Estimates, from a fitted model

compound | ML-estimated hardness [GPa]
Ti0.15V0.85C 34.4
CeCsEuS3 1.85
ZrTa2 [No. 227] 4.24
Fe2Mn 5.2
ZrAu 2.97
Pt0.11Ru0.89 3.93
LuCr2 5.2
Fe0.91Co0.09Ge2 6.0
La2Se2O7 3.40
Li10Al9Co 3.13
Pt2.279Ir0.012Fe0.72Ni0.962Cu0.027 2.86
Pd0.89Cu1.11 [No. 221] 2.81
Ir0.75Co0.25 [No. 225] 2.52
NdMg6 1.70
Mn5As [P-3m1] 5.2
Dy2CoC4 10.2
HfSi5Ge2 7.4
CrSbO 6.9
Mn3.1Sn0.9 4.05
SrCa2O3 5.6
Y5As4S 5.7
CrPSe 5.5
CrMnFeMoNi 4.23
NdSi0.81Al1.19 4.65
SmB65.95Ga0.05 32.2
KLaIn2S6 2.22
F 0.52
GaB2P3 17.7
Al12S 2.69
ZrTi2 2.59
DyCrNi11 3.52
NdCo0.684Ni1.026As2 [No. 139] 4.46